ML-r2SCAN gives intermetallic TiNb8FeNi6 in R-3 a rigidity modulus of 61 GPa.
ML-r2SCAN+rVV10 with HSE06 band edges gives cubic IrP3 (100) on cubic LaFeO3 (100) a VBO (IrP3 relative to LaFeO3) of 2.69 eV.
ML-r2SCAN gives Y2Te4SO14 in P-1 (at 300 K) a lattice contribution to thermal conductivity in the isotopically pure limit of 1.47 W/(m·K).
ML-r2SCAN and r2SCAN+rVV10 gives Ba2 S2 Se2 Ti1 in P2_1/m a low-frequency dielectric constant of 11.7.
ML-r2SCAN+rVV10 predicts that melt-quenched amorphous Mg0.6As0.26Ge0.07Sb0.07 (remark: a learned potential made the glass) has a formation energy per atom of -0.38 eV atom⁻¹.
ML-r2SCAN gives Ca10Mg5In8Ir in F-43m a plasma frequency of 2.19 eV.
ML-r2SCAN gives C2 Ge5 La4 Mn3 Pd4 in Pmm2 a rigidity modulus of 50 GPa.
ML-r2SCAN+rVV10 gives amorphous B84Zn9Al7 oxide (remark: a learned potential made the glass) a formation energy per atom of -2.52 eV atom⁻¹.
ML-r2SCAN with HSE06 band edges gives a hydrogen interstitial defect (H_i) in Ba1 Ge2 P2 in P4_2mc (in the growth limit that most favours this defect) (remark: further charges may be stable) a formation energy with the Fermi level at midgap of 1.34 eV.
ML-r2SCAN gives a (001) slab of manganese indium molybdenum oxide MnInMo2O8 in C2/c an E_ads(H) from r2SCAN of -0.30 eV.
ML-r2SCAN gives Mn at infinite dilution in strontium in I4/mmm an enthalpy of solution from the pure element of 0.90 eV.
ML-HSE06, on the structure from r2SCAN+U gives Hf1 Ni1 O5 Si1 in C2/c an electronic dielectric constant of 3.50.